CaS(100) [Fm$\bar{3}$m] covered by W(100) [Im$\bar{3}$m] | ML-r2SCAN+rVV10 with HSE06 band edges (remark: this method failed a lab check) | Schottky barrier to the conduction band 0.31 eV
SiO$_2$(100) [I$\bar{4}$2d] covered by Hf$_5$Te$_4$(110) [I4/m] | ML-r2SCAN+rVV10 with HSE06 band edges (remark: this method failed a lab check) | Schottky barrier to the conduction band 2.55 eV
P-6m2 MoP(10-10) on Fm-3m CaS(100) | ML-r2SCAN+rVV10 with HSE06 band edges (remark: this method failed a lab check) | Schottky barrier to the conduction band 2.08 eV
Pm-3m ZrRh3(100) on Pnma Ba3GeO(010) | ML-r2SCAN+rVV10 with HSE06 band edges (remark: this method failed a lab check) | Schottky barrier to the conduction band 0.76 eV
Cu$_2$ZnSiTe$_4$(001) [I$\bar{4}$2m] covered by ZrS(001) [P4/nmm] | ML-r2SCAN+rVV10 with HSE06 band edges (remark: this method failed a lab check) | Schottky barrier to the conduction band 0.22 eV
SrSb$_2$O$_6$(11$\bar{2}$0) [P$\bar{3}$1m] covered by MnSb(10$\bar{1}$0) [P6$_3$/mmc] | ML-r2SCAN+rVV10 with HSE06 band edges (remark: this method failed a lab check) | Schottky barrier to the conduction band 0.93 eV
Sb$_2$Te$_3$(0001) [R$\bar{3}$m] covered by PtSn$_2$(110) [Fm$\bar{3}$m] | ML-r2SCAN+rVV10 with HSE06 band edges (remark: this method failed a lab check) | Schottky barrier to the conduction band -0.17 eV
SrO(100) [Fm$\bar{3}$m] covered by PtSi(100) [Pnma] | ML-r2SCAN+rVV10 with HSE06 band edges (remark: this method failed a lab check) | Schottky barrier to the conduction band 1.24 eV
TeO$_3$(10$\bar{1}$1) [R$\bar{3}$c] covered by PdCu$_3$(110) [Pm$\bar{3}$m] | ML-r2SCAN+rVV10 with HSE06 band edges (remark: this method failed a lab check) | Schottky barrier to the conduction band -0.13 eV
Ga$_2$AsP(100) [P$\bar{4}$m2] [zincblende (110)] covered by YMg(110) [Pm$\bar{3}$m] | ML-r2SCAN+rVV10 with HSE06 band edges (remark: this method failed a lab check) | Schottky barrier to the conduction band 0.83 eV
Pnma NiGe(001) on P63/mmc LiNbO2(0001) | ML-r2SCAN+rVV10 with HSE06 band edges (remark: this method failed a lab check) | Schottky barrier to the conduction band 2.15 eV
Ca$_2$PdF$_6$(111) [Cmce] covered by AuZn(110) [Pm$\bar{3}$m] | ML-r2SCAN+rVV10 with HSE06 band edges (remark: this method failed a lab check) | Schottky barrier to the conduction band 1.30 eV
BN(110) [F$\bar{4}$3m] covered by Pt(110) [Fm$\bar{3}$m] | ML-r2SCAN+rVV10 with HSE06 band edges (remark: this method failed a lab check) | Schottky barrier to the conduction band 3.35 eV
Pm-3m ScAl3(111) on Fm-3m KCl(100) | ML-r2SCAN+rVV10 with HSE06 band edges (remark: this method failed a lab check) | Schottky barrier to the conduction band 2.25 eV
C(100) [Fd$\bar{3}$m] covered by Ni$_3$P(110) [I$\bar{4}$] | ML-r2SCAN+rVV10 with HSE06 band edges (remark: this method failed a lab check) | Schottky barrier to the conduction band 4.46 eV
CuCrO$_2$(1$\bar{1}$02) [R$\bar{3}$m] covered by Pd$_3$Sn(100) [Pm$\bar{3}$m] | ML-r2SCAN+rVV10 with HSE06 band edges (remark: this method failed a lab check) | Schottky barrier to the conduction band 1.89 eV
CaO(100) [Fm$\bar{3}$m] covered by SrHg(100) [Pm$\bar{3}$m], lattice match 2 | ML-r2SCAN+rVV10 with HSE06 band edges (remark: this method failed a lab check) | Schottky barrier to the conduction band 2.45 eV
CaCN$_2$(01$\bar{1}$2) [R$\bar{3}$m] covered by V(110) [Im$\bar{3}$m] | ML-r2SCAN+rVV10 with HSE06 band edges (remark: this method failed a lab check) | Schottky barrier to the conduction band 1.50 eV
La$_2$Pd$_2$O$_5$(100) [P4$_2$/m] covered by NiMnSb(110) [F$\bar{4}$3m] | ML-r2SCAN+rVV10 with HSE06 band edges (remark: this method failed a lab check) | Schottky barrier to the conduction band 0.77 eV
Im-3m V(110) on Fd-3m MgAl2O4(110) | ML-r2SCAN+rVV10 with HSE06 band edges (remark: this method failed a lab check) | Schottky barrier to the conduction band 2.68 eV
CuNbO$_3$(021) [C2/m] covered by Ti$_6$Ge$_5$(010) [Ibam] | ML-r2SCAN+rVV10 with HSE06 band edges (remark: this method failed a lab check) | Schottky barrier to the conduction band 0.43 eV
NaErS$_2$(0001) [R$\bar{3}$m] covered by Ru(0001) [P6$_3$/mmc] | ML-r2SCAN+rVV10 with HSE06 band edges (remark: this method failed a lab check; 4f levels left out) | Schottky barrier to the conduction band 2.76 eV
CsHgF$_3$(100) [Pm$\bar{3}$m] covered by ScSb(100) [Fm$\bar{3}$m] | ML-r2SCAN+rVV10 with HSE06 band edges (remark: this method failed a lab check) | Schottky barrier to the conduction band -0.20 eV
I4/mcm CuAl2(101) on Pn-3m SiC2N4(111) | ML-r2SCAN+rVV10 with HSE06 band edges (remark: this method failed a lab check) | Schottky barrier to the conduction band 2.46 eV
GaP(110) [F$\bar{4}$3m] covered by ZrRu(100) [Pm$\bar{3}$m] | ML-r2SCAN+rVV10 with HSE06 band edges (remark: this method failed a lab check) | Schottky barrier to the conduction band 1.30 eV
PbSe(111) [Fm$\bar{3}$m] covered by Ta$_2$Te$_3$(20$\bar{1}$) [C2/m] | ML-r2SCAN+rVV10 with HSE06 band edges (remark: this method failed a lab check) | Schottky barrier to the conduction band 0.47 eV
BaH$_2$(001) [Pnma] covered by C(0001) [P6$_3$/mmc], lattice match 4 | ML-r2SCAN+rVV10 with HSE06 band edges (remark: this method failed a lab check) | Schottky barrier to the conduction band 3.53 eV
ZnO$_2$H$_2$(001) [P2$_1$2$_1$2$_1$] covered by CuAu(001) [P4/mmm] | ML-r2SCAN+rVV10 with HSE06 band edges (remark: this method failed a lab check) | Schottky barrier to the conduction band 1.37 eV
I4/mcm Pt3Ge(101) on R-3m KPrO2(0001) | ML-r2SCAN+rVV10 with HSE06 band edges (remark: this method failed a lab check; 4f levels left out) | Schottky barrier to the conduction band 4.32 eV
Bi$_2$In$_4$S$_9$(100) [P2$_1$/m] covered by TiGa$_3$(001) [I4/mmm] | ML-r2SCAN+rVV10 with HSE06 band edges (remark: this method failed a lab check) | Schottky barrier to the conduction band 0.15 eV
Fm-3m Co(111) on P63/mmc BaAgP(11-20) | ML-r2SCAN+rVV10 with HSE06 band edges (remark: this method failed a lab check) | Schottky barrier to the conduction band 0.21 eV
Cmcm TiSi2(010) on P6322 SrTa4O11(10-12) | ML-r2SCAN+rVV10 with HSE06 band edges (remark: this method failed a lab check) | Schottky barrier to the conduction band 0.86 eV